Surrogate-model predictions

1. SiC [P63mc], +2 state of interstitial Zr atoms, 4H: ML-predicted r2SCAN migration barrier 2.36 eV
2. LiTaO3 [R3c], interstitial In atom in the +1 charge state, rhombohedral: ML-estimated r2SCAN hopping barrier for long-range diffusion 1.21 eV
3. In2O3 [Ia-3], C in interstitial configuration with charge +2, bixbyite: ML-predicted HSE06 migration enthalpy 1.68 eV
4. BeO, S on O moving with a neighbouring V_O with charge -2, wurtzite: ML-estimated r2SCAN diffusion barrier 5.56 eV
5. ZnS, N_S + V_S complex in the -1 charge state, zinc-blende: ML-estimated r2SCAN long-range migration barrier 2.61 eV
6. Al2O3 [R-3c], K_Al–V_Al complex [-5], corundum: ML-r2SCAN migration barrier 2.63 eV
7. wurtzite GaN, interstitial S atoms carrying total charge +2: ML-predicted r2SCAN hopping barrier for long-range diffusion 1.29 eV
8. HfO2, In on Hf moving with a neighbouring V_Hf in charge state -5, polar orthorhombic: ML-predicted r2SCAN migration enthalpy 2.43 eV
9. Si [Fd-3m], Lu_Si with a neighbouring V_Si in charge state +3, diamond-cubic: surrogate r2SCAN kinetic barrier to long-range diffusion 2.36 eV
10. bixbyite Y2O3, +1 state of the interstitial F atom: surrogate r2SCAN energy barrier for diffusion (excluding formation) 1.98 eV